Surrogate-model predictions for real and hypothetical materials (not first-principles results).

[ML-r2SCAN+rVV10 with HSE06 band edges] chalcopyrite AgAlTe2(110) on top of cubic Si(111): valence offset (film less substrate) = -0.59 eV
[ML-r2SCAN+rVV10 with HSE06 band edges] tetragonal BiOBr(001) on top of tetragonal ZnCN2(100): valence offset (film less substrate) = -1.23 eV
[ML-r2SCAN+rVV10 with HSE06 band edges] rhombohedral KPrS2(10-14) on top of tetragonal LaCuOS(102), fit 2 (remark: 4f levels left out): valence offset (film less substrate) = -1.13 eV
[ML-r2SCAN+rVV10 with HSE06 band edges] orthorhombic CaCl2(100) on top of fluorite-type RaF2(110): valence offset (film less substrate) = 0.83 eV
[ML-r2SCAN+rVV10 with HSE06 band edges] I41/amd NbBO4(110) on R-3m BaSiF6(10-10): valence offset (film less substrate) = 1.89 eV
[ML-r2SCAN+rVV10 with HSE06 band edges] Fm-3m PbSe(110) on P42/m PdS(101): valence offset (film less substrate) = 0.73 eV
[ML-r2SCAN+rVV10 with HSE06 band edges] rhombohedral Ge4As2Te7(0001) on top of monoclinic Al2O3(100): valence offset (film less substrate) = 3.36 eV
[ML-r2SCAN+rVV10 with HSE06 band edges] cubic BaO(100) on top of SiC(111)A [F-43m], fit 2: valence offset (film less substrate) = -1.59 eV
[ML-r2SCAN+rVV10 with HSE06 band edges] tetragonal Ba2ZnN2(001) on top of TiO2(101) [P4_2/mnm]: valence offset (film less substrate) = 2.65 eV
[ML-r2SCAN+rVV10 with HSE06 band edges] Fm-3m Na2Se(111) on P63/mmc MoTe2(0001): valence offset (film less substrate) = 0.13 eV
[ML-r2SCAN+rVV10 with HSE06 band edges] cubic CsPbCl3(100) on top of tetragonal XeF2(101): valence offset (film less substrate) = 3.48 eV
[ML-r2SCAN+rVV10 with HSE06 band edges] antiferroelectric PbZrO3(001) on top of cubic Na2S(111): valence offset (film less substrate) = -0.29 eV
[ML-r2SCAN+rVV10 with HSE06 band edges] tetragonal Ba4As2O(001) on top of tetragonal SnO2(100), fit 2: valence offset (film less substrate) = 3.34 eV
[ML-r2SCAN+rVV10 with HSE06 band edges] cubic MnSe(100) on top of orthorhombic P2O5(100), fit 2: valence offset (film less substrate) = 6.36 eV
[ML-r2SCAN+rVV10 with HSE06 band edges] orthorhombic Ca2Ge(001) on top of B1 MgO(100): valence offset (film less substrate) = 4.48 eV
[ML-r2SCAN+rVV10 with HSE06 band edges] cubic CdSe(110) on top of cubic SrZrO3(110): valence offset (film less substrate) = 1.63 eV
[ML-r2SCAN+rVV10 with HSE06 band edges] P21/c Ba2TiO4(001) on R-3m Bi2Se3(0001): valence offset (film less substrate) = -0.15 eV
[ML-r2SCAN+rVV10 with HSE06 band edges] Fd-3m Bi2Sn2O7(110) on C2/c Y2SiO5(10-1): valence offset (film less substrate) = 0.54 eV
[ML-r2SCAN+rVV10 with HSE06 band edges] cubic KMgF3(100) on top of tetragonal Cu2ZnSnSe4(100): valence offset (film less substrate) = -3.20 eV
[ML-r2SCAN+rVV10 with HSE06 band edges] orthorhombic YF3(010) on top of orthorhombic Si2CN4(100), fit 2: valence offset (film less substrate) = -3.82 eV
[ML-r2SCAN+rVV10 with HSE06 band edges] orthorhombic Sr2Si(001) on top of cubic CsF(110): valence offset (film less substrate) = 6.10 eV
[ML-r2SCAN+rVV10 with HSE06 band edges] rhombohedral KNdS2(10-14) on top of cubic AlAs(110) (remark: 4f levels left out): valence offset (film less substrate) = -1.17 eV
[ML-r2SCAN+rVV10 with HSE06 band edges] monoclinic Cu2GeSe3(010) on top of cubic GeTe(100), fit 2: valence offset (film less substrate) = -0.52 eV
[ML-r2SCAN+rVV10 with HSE06 band edges] trigonal Si3N4(10-10) on top of orthorhombic BaCO3(100): valence offset (film less substrate) = 1.52 eV
[ML-r2SCAN+rVV10 with HSE06 band edges] Pmn21 Cu2HgSiS4(110) on I4/mmm La2O2Te(101): valence offset (film less substrate) = -0.77 eV
[ML-r2SCAN+rVV10 with HSE06 band edges] trigonal BaZnO2(01-12) on top of rhombohedral NaBiO3(0001): valence offset (film less substrate) = 1.80 eV
[ML-r2SCAN+rVV10 with HSE06 band edges] InSe(0001) [P-6m2] on top of sulvanite-type Cu3VSe4(110), fit 2: valence offset (film less substrate) = -0.84 eV
[ML-r2SCAN+rVV10 with HSE06 band edges] chalcopyrite MgGeP2(001) on top of cubic SnTe(100): valence offset (film less substrate) = -1.07 eV
[ML-r2SCAN+rVV10 with HSE06 band edges] P4/nmm LaOBr(001) on Pm-3m SrTiO3(110): valence offset (film less substrate) = -0.53 eV
[ML-r2SCAN+rVV10 with HSE06 band edges] trigonal ZrSe2(0001) on top of cubic PbSe(100): valence offset (film less substrate) = -0.82 eV
[ML-r2SCAN+rVV10 with HSE06 band edges] monoclinic Ta2O5(100) on top of rhombohedral CdCN2(01-12): valence offset (film less substrate) = -2.03 eV
[ML-r2SCAN+rVV10 with HSE06 band edges] Ibam SiS2(010) on Pm-3m BaSnO3(100): valence offset (film less substrate) = -0.87 eV